Estimates from a network trained on simulations for possibly hypothetical materials

ML-HSE06 hybrid DFT predicts that the Sb_La defect in Bi3La12SbO28 (space group C2/m, No. 12) (remark: further charges may be stable) has a transition level above valence band (+1/0) of 1.67 eV.
ML-r2SCAN+rVV10 gives C18H28N2O9 (space group C2, No. 5) an energy of formation of -0.40 eV per atom.
ML-HSE06 hybrid DFT predicts that RbBa2Sc2F11 (space group I4/mmm) has an estimated band gap of 8.84 eV.
ML-r2SCAN+U+rVV10 predicts that the (001) surface of Mn13Sn2I24 (space group P-1) has an ionization potential of 5.66 eV.
ML-r2SCAN+rVV10 gives the Sn (100)/monolayer MoSSe (Se side down) junction a unrelaxed work of separation of 0.41 J/m².
ML-r2SCAN+U gives NaCuCl6 (space group P63/mmc) a shear modulus of 5.9 GPa.
ML-HSE06 hybrid DFT predicts that InFeCu2N4 (space group I-42m, No. 121) has an estimated band gap of 0.00 eV.
ML-r2SCAN meta-GGA gives a-Sb0.41Se0.39In0.2 (remark: a learned potential made the glass) a static dielectric constant of 35.9.